Learned estimates of DFT results for known or invented materials (not calculations):

amorphous Ge31Si3Te66 by ML-r2SCAN+D3 (remark: a learned potential made the glass) -> formation energy per atom 0.06 eV/atom
NaTaS6 (Cc) by ML-r2SCAN+rVV10 -> isotope-pure κ_ph at T = 300 K, averaged over directions (BTE, r2SCAN) 0.99 W/(m·K)
In2Nb3F9 (C2/m) by ML-r2SCAN0 (remark: without LO-TO splitting) -> ω_max(Γ) 579 1/cm
rhombohedral RbDyO2 (0001) covered by rock-salt InTe (111) by ML-r2SCAN+rVV10 (remark: this method failed a lab check) -> work of separation W_sep 0.37 J m⁻²
Sm3NbCd6In4Ni6 (Pnma) by ML-r²SCAN -> G-modulus 36.6 GPa
KCuS (Pnma), Cl on S's site by ML-r2SCAN+rVV10 with HSE06 band edges (remark: further charges may be stable) -> (+/0) thermodynamic transition level above the valence band edge 1.76 eV
Ag2Au9Zn (P4/mmm), (211)-oriented surface by ML-r²SCAN -> surface formation energy 0.92 J m⁻²
CaV2Au2 (I4/mmm), (213) surface by ML-r2SCAN+rVV10 -> electron work function 3.62 eV
RbMn(CO3)F (P-6c2) by ML-r2SCAN+U -> formation enthalpy -2.19 eV/atom
Ir2Pd9 (P2_1/c) by ML-r²SCAN -> Drude plasma frequency 4.05 eV
a-Hf0.61Zr0.26La0.13OxNy (N/(N+O) = 0.29) by ML-r2SCAN+rVV10 (remark: a learned potential made the glass) -> density (d) 8.19 g cm⁻³
Na4Ac3PuAg5S11 (R-3m) by ML-HSE06 -> predicted VBM–CBM gap 1.13 eV